Estimates for ideal, clean interfaces

film of Pd(111) on IrSi(011) | surrogate r2SCAN+rVV10 (remark: this method has passed no lab check, and failed one on pairs that react) | W_sep 3.68 J/m²
cubic LuS(100) grown on tetragonal SrWO4(001) | surrogate r2SCAN+rVV10 (remark: this method failed a lab check: work of separation) | W_sep 1.38 J/m²
I41/amd Sn(101) on R-3m NaErS2(0001) | surrogate r2SCAN+rVV10 (remark: this method failed a lab check: work of separation) | W_sep 0.46 J/m²
kesterite Cu2ZnSnS4(001) grown on tetragonal BaWO4(001) | surrogate r2SCAN+rVV10 | W_sep 0.81 J/m²
CsCl-type PrCd(100) grown on tetragonal CuAl2(211) | surrogate r2SCAN+rVV10 | W_sep 2.45 J/m²
fcc Pt(110) grown on tetragonal NbP(001) | surrogate r2SCAN+rVV10 | W_sep 5.05 J/m²
rutile IrO2(101) grown on tetragonal CrO2(100) | surrogate r2SCAN+rVV10 | W_sep 1.73 J/m²
orthorhombic PtGe2(010) grown on hexagonal Mg(10-11) | surrogate r2SCAN+rVV10 | W_sep 1.97 J/m²
film of Al(111) on NiSi(011) | surrogate r2SCAN+rVV10 (remark: this method has passed no lab check, and failed one on pairs that react) | W_sep 2.33 J/m²
bcc V(110) grown on cubic RuAl(100) | surrogate r2SCAN+rVV10 | W_sep 6.53 J/m²
cubic V3Ge(110) grown on cubic InSb(100) | surrogate r2SCAN+rVV10 (remark: this method failed a lab check: work of separation) | W_sep 2.95 J/m²
cubic RuAl(110) grown on TaN(11-20) (P-6m2) | surrogate r2SCAN+rVV10 | W_sep 3.98 J/m²